Calculated results with some random noise added

cubic GaAs, B on Ga's site next to a vacancy of Ga | approximate HSE06 (remark: B_Ga–v_Ga can rearrange into a lower defect; v_Ga can rearrange into a lower defect) | E_B (neutral): 0.43 eV
monoclinic Ga2O3, Ti substituting for Ga in the first coordination shell of N occupying one O site | approximate HSE06 | binding energy (positive if they attract) (N_O(0) + Ti_Ga(+1) → N_O–Ti_Ga(+1)): -0.21 eV
diamond cubic Si, nearest-neighbour pair of P substituting for Si and the V_Si defect | approximate HSE06 | complex binding energy for total charge 0: 0.98 eV
wurtzite GaN, C on Ga's site next to F on N's site | approximate HSE06 | binding energy associated with C_Ga(+1) + F_N(0) + e⁻ → C_Ga–F_N(0): 1.44 eV
bulk 2H-WSe2, single Se vacancy paired with substitutional Re on the W site at nearest-neighbour distance | approximate HSE06 (remark: the donor level of Re_W is probably too deep) | binding energy (positive if they attract) (Fermi level at mid-gap): 0.59 eV
rock-salt MgO, F in place of one O atom paired with a Sc atom occupying a Mg site | approximate HSE06 | association energy for F_O(+1) + Sc_Mg(+1) → F_O–Sc_Mg(+2): -1.07 eV
hexagonal La2O3, nearest-neighbor pair of a vacant O site and F at an O site | approximate HSE06 | reaction energy gain for F_O(-1) + v_O(0) → F_O–v_O(-1): 0.63 eV
InGaZnO4 [P2/m], nearest-neighbor pair of a vacant Ga site and substitutional Hf on the In sublattice, an ordered alloy | approximate HSE06 (remark: Hf_In–v_Ga can rearrange into a lower defect; v_Ga can rearrange into a lower defect) | reaction energy gain for Hf_In(+1) + v_Ga(-3) → Hf_In–v_Ga(-2): 1.29 eV
o-HfO2 [Pca21], complex of Al replacing a Hf atom and a Zr_Hf substitution | approximate HSE06 | neutral-state association energy: -0.9 eV
zinc-blende BN, one H atom in an interstitial position with H at an interstitial site as its nearest neighbour | approximate HSE06 | binding energy when E_F lies at mid-gap: 1.54 eV
CuAu-type InGaAs2, C on As's site next to Si on Ga's site, an ordered alloy | approximate HSE06 (remark: C_As–Si_Ga(0) can rearrange into a lower defect) | neutral binding energy: 1.16 eV
α-quartz SiO2, substitutional Sn on the Si site next to a single O vacancy | approximate HSE06 | binding energy (positive if they attract) (Fermi level at mid-gap): 2.23 eV